Machine-learning estimates, not calculations

Calculations on an InF₃(101̄4) [R3̄c]/Cu₂ZnSnS₄(001) [I4̄] stack with ML-predicted r2SCAN+rVV10 yield a work of separation W_sep of 0.99 J/m2.
With ML-predicted r2SCAN+rVV10, we obtain for a Hf(101̄0) [P6₃/mmc]/ZnTe(100) [F4̄3m] stack (remark: this method failed a lab check: work of separation) a work of separation W_sep of 1.97 J/m2.
Calculations on the AgMg(110)–NbC(001) interface with ML-predicted r2SCAN+rVV10 (remark: this method has passed no lab check, and failed one on pairs that react) yield a work of separation W_sep of 1.58 J/m2.
Calculations on a Pt₂Si(112) [I4/mmm]/Pt(111) [Fm3̄m] stack with ML-predicted r2SCAN+rVV10 yield a work of separation W_sep of 3.52 J/m2.
Calculations on a Sb(011̄5) [R3̄m]/MoP₂(021) [Cmc2₁] stack with ML-predicted r2SCAN+rVV10 yield a work of separation W_sep of 1.47 J/m2.
Calculations on an YB₁₂(110) [Fm3̄m]/BaZrO₃(100) [Pm3̄m] stack with ML-predicted r2SCAN+rVV10 (remark: this method failed a lab check: work of separation) yield a work of separation W_sep of 1.8 J/m2.
Calculations on P63/mmc Zn(0001) on Fm-3m AgCl(110) with ML-predicted r2SCAN+rVV10 (remark: this method failed a lab check: work of separation) yield a work of separation W_sep of 0.96 J/m2.
With ML-predicted r2SCAN+rVV10, we obtain for Immm Ti3B4(001) on P63/mmc Nb2GaC(10-10) a work of separation W_sep of 3.59 J/m2.
With ML-predicted r2SCAN+rVV10, we obtain for R-3m RbLuO2(0001) on R-3m GaGeTe(0001) a work of separation W_sep of 0.23 J/m2.
With ML-predicted r2SCAN+rVV10, we obtain for the Ca(111)–Ca-terminated CaZrO₃(010) interface (remark: this method failed a lab check: a work of adhesion's change between two substrates) a work of separation W_sep of 0.97 J/m2.
With ML-predicted r2SCAN+rVV10, we obtain for a PdCoO₂(011̄5) [R3̄m]/Ta₅Si₃(110) [I4/mcm] stack a work of separation W_sep of 4.37 J/m2.
With ML-predicted r2SCAN+rVV10, we obtain for a Ti₂C(111) [Fd3̄m]/PtSi(100) [Pnma] stack a work of separation W_sep of 4.56 J/m2.
With ML-predicted r2SCAN+rVV10, we obtain for a TiAl₃(001) [I4/mmm]/LuPd(100) [Pm3̄m] stack a work of separation W_sep of 3.15 J/m2.
Calculations on an Al(100) [Fm3̄m]/Zr(0001) [P6₃/mmc] stack with ML-predicted r2SCAN+rVV10 yield a work of separation W_sep of 3.56 J/m2.
With ML-predicted r2SCAN+rVV10, we obtain for a HfC(100) [Fm3̄m]/PbSe(100) [Fm3̄m] stack (remark: this method failed a lab check: work of separation) a work of separation W_sep of 0.73 J/m2.
With ML-predicted r2SCAN+rVV10, we obtain for an YNi₂(100) [Fd3̄m]/Ni(110) [Fm3̄m] stack a work of separation W_sep of 3.87 J/m2.
Calculations on a Ni₃Si(111) [Pm3̄m]/VNi₃(001) [I4/mmm] stack with ML-predicted r2SCAN+rVV10 yield a work of separation W_sep of 4.93 J/m2.
Calculations on a MgSiAs₂(110) [I4̄2d]/Sm₂O₂S(0001) [P3̄m1] stack with ML-predicted r2SCAN+rVV10 yield a work of separation W_sep of 0.94 J/m2.
With ML-predicted r2SCAN+rVV10, we obtain for P6/mmm YB2(10-11) on Cmcm BaZnOS(010) (remark: this method failed a lab check: work of separation) a work of separation W_sep of 0.89 J/m2.
With ML-predicted r2SCAN+rVV10, we obtain for a W₂C(101) [Pbcn]/NaHoS₂(0001) [R3̄m] stack (remark: this method failed a lab check: work of separation) a work of separation W_sep of 1.61 J/m2.
Calculations on a Nd(0001) [P6₃/mmc]/PtTe₂(0001) [P3̄m1] stack with ML-predicted r2SCAN+rVV10 yield a work of separation W_sep of 1.83 J/m2.
Calculations on Fm-3m Au(110) on P-4m2 HgCdTe2(112) [zincblende (110)] with ML-predicted r2SCAN+rVV10 (remark: this method failed a lab check: work of separation) yield a work of separation W_sep of 1.08 J/m2.
Calculations on a TiB(001) [Pnma]/AgIn₅Se₈(001) [P4̄2m] stack with ML-predicted r2SCAN+rVV10 (remark: this method failed a lab check: work of separation) yield a work of separation W_sep of 2.54 J/m2.
With ML-predicted r2SCAN+rVV10, we obtain for Cmcm SrSn(010) on R-3m Ti8C5(0001) a work of separation W_sep of 1.72 J/m2.
With ML-predicted r2SCAN+rVV10, we obtain for a Ga₄GeO₈(001) [C2/m]/KAuO₂(010) [Pmmm] stack a work of separation W_sep of 0.48 J/m2.
Calculations on the Cu(111)–ZnTiO₃(101̄4) interface with ML-predicted r2SCAN+rVV10 (remark: this method failed a lab check: a work of adhesion's change between two substrates) yield a work of separation W_sep of 1.06 J/m2.
Calculations on Cmce Ga(001) on Fm-3m YB12(100) with ML-predicted r2SCAN+rVV10 yield a work of separation W_sep of 2.05 J/m2.
Calculations on a PdCu₃(110) [Pm3̄m]/ScGe(111) [Cmcm] stack with ML-predicted r2SCAN+rVV10 yield a work of separation W_sep of 2.83 J/m2.
Calculations on a Mn₂Au(001) [I4/mmm]/OsSi(100) [P2₁3] stack with ML-predicted r2SCAN+rVV10 (remark: this method failed a lab check: work of separation) yield a work of separation W_sep of 4.18 J/m2.
Calculations on a Nb(100) [Im3̄m]/MgGeN₂(100) [Pna2₁] stack with ML-predicted r2SCAN+rVV10 (remark: this method failed a lab check: work of separation) yield a work of separation W_sep of 2.9 J/m2.
Calculations on an ErMg(111) [Pm3̄m]/Ca₄As₂O(101) [I4/mmm] stack with ML-predicted r2SCAN+rVV10 (remark: this method failed a lab check: work of separation) yield a work of separation W_sep of 1.41 J/m2.
Calculations on a TiB₂(101̄1) [P6/mmm]/LaZn₅(101̄0) [P6/mmm] stack with ML-predicted r2SCAN+rVV10 yield a work of separation W_sep of 2.78 J/m2.